{"formula": "a-SiTeS (atomic ratio Si:Te:S = 11:11:78)", "xc": "ML-r2SCAN+D3", "remark": "a learned potential made the glass", "formation energy per atom [eV/atom]": -0.2}
{"formula": "amorphous Ge18S60Se22", "xc": "ML-r2SCAN+D3", "remark": "a learned potential made the glass", "formation energy per atom [eV/atom]": -0.1}
{"formula": "a-SbTeSeS (atomic ratio Sb:Te:Se:S = 33:10:27:30)", "xc": "ML-r2SCAN+D3", "remark": "a learned potential made the glass", "formation energy per atom [eV/atom]": -0.1}
{"formula": "amorphous Si13Sb15Te72 (at.%)", "xc": "ML-r2SCAN+D3", "remark": "a learned potential made the glass", "formation energy per atom [eV/atom]": 0.0}
{"formula": "a-GaSiSeS (atomic ratio Ga:Si:Se:S = 43:18:12:27)", "xc": "ML-r2SCAN+D3", "remark": "a learned potential made the glass", "formation energy per atom [eV/atom]": -0.4}
{"formula": "a-Sc–Al–Ta–Si–O (19.5 at.% Sc, 10.1 at.% Al, 4.5 at.% Ta, 3.4 at.% Si and 62.5 at.% O)", "xc": "ML-r²SCAN", "remark": "a learned potential made the glass", "formation energy per atom [eV/atom]": -3.3}
{"formula": "a-GaAsTeS (atomic ratio Ga:As:Te:S = 11:24:37:28)", "xc": "ML-r2SCAN+D3", "remark": "a learned potential made the glass", "formation energy per atom [eV/atom]": -0.1}
{"formula": "amorphous Si67La22Mo11 oxide", "xc": "ML-r²SCAN", "remark": "a learned potential made the glass", "formation energy per atom [eV/atom]": -3.0}
{"formula": "a-GeSiSe (atomic ratio Ge:Si:Se = 12:15:73)", "xc": "ML-r2SCAN+D3", "remark": "a learned potential made the glass", "formation energy per atom [eV/atom]": -0.2}
{"formula": "a-GeSiSeS (atomic ratio Ge:Si:Se:S = 26:7:12:55)", "xc": "ML-r2SCAN+D3", "remark": "a learned potential made the glass", "formation energy per atom [eV/atom]": -0.3}
{"formula": "a-Si–Sc–Y–Al–O (12.7 at.% Si, 10.1 at.% Sc, 7.5 at.% Y, 7.1 at.% Al and 62.5 at.% O)", "xc": "ML-r²SCAN", "remark": "a learned potential made the glass", "formation energy per atom [eV/atom]": -3.3}
{"formula": "amorphous Si98Ti2 oxynitride with 8% N", "xc": "ML-r²SCAN", "remark": "a learned potential made the glass", "formation energy per atom [eV/atom]": -2.7}
{"formula": "amorphous Ge45Ga4Te51", "xc": "ML-r2SCAN+D3", "remark": "a learned potential made the glass", "formation energy per atom [eV/atom]": 0.0}
{"formula": "a-GeSiAsTe (atomic ratio Ge:Si:As:Te = 19:21:4:56)", "xc": "ML-r2SCAN+D3", "remark": "a learned potential made the glass", "formation energy per atom [eV/atom]": 0.1}
{"formula": "a-GaSiTeS (atomic ratio Ga:Si:Te:S = 8:36:9:47)", "xc": "ML-r2SCAN+D3", "remark": "a learned potential made the glass", "formation energy per atom [eV/atom]": -0.4}
{"formula": "amorphous As30Sb5Se44Te21", "xc": "ML-r2SCAN+D3", "remark": "a learned potential made the glass", "formation energy per atom [eV/atom]": 0.0}
{"formula": "a-GaSbSeS (atomic ratio Ga:Sb:Se:S = 16:15:54:15)", "xc": "ML-r2SCAN+D3", "remark": "a learned potential made the glass", "formation energy per atom [eV/atom]": -0.3}
{"formula": "a-Si–Al–La–O (22.4 at.% Si, 8.9 at.% Al, 4.3 at.% La and 64.5 at.% O)", "xc": "ML-r²SCAN", "remark": "a learned potential made the glass", "formation energy per atom [eV/atom]": -3.1}
{"formula": "a-Si–La–O–N (19.5 at.% Si, 18.7 at.% La, 51.3 at.% O and 10.5 at.% N)", "xc": "ML-r²SCAN", "remark": "a learned potential made the glass", "formation energy per atom [eV/atom]": -3.0}
{"formula": "a-Si–Mg–Sr–O (20.3 at.% Si, 10.8 at.% Mg, 8.8 at.% Sr and 60.2 at.% O)", "xc": "ML-r²SCAN", "remark": "a learned potential made the glass", "formation energy per atom [eV/atom]": -3.0}
{"formula": "a-Si–La–O–N (22.9 at.% Si, 15.9 at.% La, 44 at.% O and 17.1 at.% N)", "xc": "ML-r²SCAN", "remark": "a learned potential made the glass", "formation energy per atom [eV/atom]": -2.7}
{"formula": "amorphous Si57Sr43 oxynitride with 28% N", "xc": "ML-r²SCAN", "remark": "a learned potential made the glass", "formation energy per atom [eV/atom]": -2.6}
{"formula": "amorphous As16Sb37Mg14S29Te4", "xc": "ML-r2SCAN+D3", "remark": "a learned potential made the glass", "formation energy per atom [eV/atom]": -0.3}
{"formula": "amorphous Si95Al5 oxynitride with 19% N", "xc": "ML-r²SCAN", "remark": "a learned potential made the glass", "formation energy per atom [eV/atom]": -2.5}